Estimated by a model fitted to DFT

ML-r2SCAN+rVV10 run on F-43m GaN(110) on Fm-3m NaBr(100) finished: W_sep = 0.39 J/m²
ML-r2SCAN+rVV10 run on orthorhombic CoB(110)/hexagonal VB2(10-12) finished: W_sep = 5.27 J/m²
ML-r2SCAN+rVV10 run on Pnma Cr3C2(001) on P42/mnm IrO2(110) finished: W_sep = 4.03 J/m²
ML-r2SCAN+rVV10 run on Pt(111) on a Si-terminated La2SiO5(010) substrate (remark: this method failed a lab check: a work of adhesion's change between two substrates) finished: W_sep = 0.99 J/m²
ML-r2SCAN+rVV10 run on fcc Co(111)/tetragonal Ba2ZnN2(001) (remark: this method failed a lab check: work of separation) finished: W_sep = 1.01 J/m²
ML-r2SCAN+rVV10 run on tetragonal V8N(110)/hexagonal MnSb(10-10) finished: W_sep = 2.97 J/m²
ML-r2SCAN+rVV10 run on Pm-3m HoMg(100) on Pnma HfSi(210) finished: W_sep = 2.53 J/m²
ML-r2SCAN+rVV10 run on tetragonal BaNb4O6(001)/tetragonal Ti5Si4(001) finished: W_sep = 2.13 J/m²
ML-r2SCAN+rVV10 run on Pnma NiGe(001) on P63/mmc TiSe(10-10) finished: W_sep = 1.11 J/m²
ML-r2SCAN+rVV10 run on tetragonal ZrH2(101)/fcc Pt(100) finished: W_sep = 4.43 J/m²
ML-r2SCAN+rVV10 run on orthorhombic YCuS2(100)/cubic CsBr(100) finished: W_sep = 0.66 J/m²
ML-r2SCAN+rVV10 run on cubic CoO(100)/trigonal Mg3Nb6O11(10-10) finished: W_sep = 1.25 J/m²
ML-r2SCAN+rVV10 run on cubic ZnSe(110)/cubic Ge(111) finished: W_sep = 0.87 J/m²
ML-r2SCAN+rVV10 run on tetragonal Zr3Te(100)/tetragonal Pb2ZrTiO6(110) [perovskite (100)] (remark: this method failed a lab check: work of separation) finished: W_sep = 2.54 J/m²
ML-r2SCAN+rVV10 run on C15 ScNi2(110)/hexagonal PtSn(10-10) finished: W_sep = 2.95 J/m²
ML-r2SCAN+rVV10 run on Be(0001) on a 4H-structured SiC(11−20) substrate (remark: this method failed its lab check) finished: W_sep = 2.45 J/m²